monolayer PtTe2 on Pt3Sn(111)
functional: ML-r2SCAN+rVV10
work of separation without relaxation: 1.41 J/m2

single-layer PdSe2 contacted by IrTe2
functional: ML-r2SCAN+rVV10
work of separation without relaxation: 0.33 J/m2

monolayer Sb2Te3 on PdBi2
functional: ML-r2SCAN+rVV10
work of separation without relaxation: 0.37 J/m2

single-layer arsenene contacted by Cr (110)
functional: ML-r2SCAN+rVV10
work of separation without relaxation: 2.08 J/m2

single-layer BiOBr contacted by TiS2
functional: ML-r2SCAN+rVV10
work of separation without relaxation: 0.23 J/m2

single-layer WSSe (S side down) contacted by Sb (0001)
functional: ML-r2SCAN+rVV10
work of separation without relaxation: 0.25 J/m2

single-layer SnS contacted by TaC (100)
functional: ML-r2SCAN+rVV10
work of separation without relaxation: 0.83 J/m2

single-layer ZrS2 contacted by Au (111)
functional: ML-r2SCAN+rVV10
work of separation without relaxation: 0.62 J/m2

single-layer SnS2 contacted by Au (111)
functional: ML-r2SCAN+rVV10
work of separation without relaxation: 0.62 J/m2

monolayer PbI2 on Rh(111)
functional: ML-r2SCAN+rVV10
work of separation without relaxation: 0.70 J/m2

monolayer InSe on Ti2CCl2
functional: ML-r2SCAN+rVV10
work of separation without relaxation: 0.22 J/m2

single-layer MoSe2 contacted by Cd (10-10)
functional: ML-r2SCAN+rVV10
work of separation without relaxation: 0.43 J/m2

single-layer MoSe2 contacted by RhTe2
functional: ML-r2SCAN+rVV10
work of separation without relaxation: 0.33 J/m2

single-layer WS2 contacted by In (101)
functional: ML-r2SCAN+rVV10
work of separation without relaxation: 0.40 J/m2

single-layer WSSe (Se side down) contacted by Cu3Au (111)
functional: ML-r2SCAN+rVV10
work of separation without relaxation: 0.65 J/m2

single-layer MoTe2 contacted by TaS2
functional: ML-r2SCAN+rVV10
work of separation without relaxation: 0.36 J/m2

monolayer GeS on RhTe2
functional: ML-r2SCAN+rVV10
work of separation without relaxation: 0.35 J/m2

single-layer Sb2Te3 contacted by NiSi2 (111)
functional: ML-r2SCAN+rVV10
work of separation without relaxation: 0.59 J/m2

single-layer PtS2 contacted by TaS2
functional: ML-r2SCAN+rVV10
work of separation without relaxation: 0.29 J/m2

single-layer Bi2Se3 contacted by RuAl (110)
functional: ML-r2SCAN+rVV10
work of separation without relaxation: 3.25 J/m2

monolayer BiOCl on 1T-TaSe2
functional: ML-r2SCAN+rVV10
work of separation without relaxation: 0.23 J/m2

single-layer Bi2Se3 contacted by Cu (110)
functional: ML-r2SCAN+rVV10
work of separation without relaxation: 1.64 J/m2

single-layer MoS2 contacted by VS2
functional: ML-r2SCAN+rVV10
work of separation without relaxation: 0.33 J/m2

single-layer BiOI contacted by Y (0001)
functional: ML-r2SCAN+rVV10
work of separation without relaxation: 1.30 J/m2

single-layer GaTe contacted by Ca2N
functional: ML-r2SCAN+rVV10
work of separation without relaxation: 1.48 J/m2

monolayer MoSe2 on Pt(111)
functional: ML-r2SCAN+rVV10
work of separation without relaxation: 1.09 J/m2

single-layer phosphorene contacted by Pd (111)
functional: ML-r2SCAN+rVV10
work of separation without relaxation: 2.81 J/m2

monolayer h-BN on Mg(0001)
functional: ML-r2SCAN+rVV10
work of separation without relaxation: 0.19 J/m2

single-layer ZrNCl contacted by Pd (100)
functional: ML-r2SCAN+rVV10
work of separation without relaxation: 0.57 J/m2

single-layer PbI2 contacted by Sn (100)
functional: ML-r2SCAN+rVV10
work of separation without relaxation: 0.25 J/m2

single-layer WS2 contacted by ZrSiTe
functional: ML-r2SCAN+rVV10
work of separation without relaxation: 0.28 J/m2

single-layer WSi2N4 contacted by 1T-TaS2
functional: ML-r2SCAN+rVV10
work of separation without relaxation: 0.32 J/m2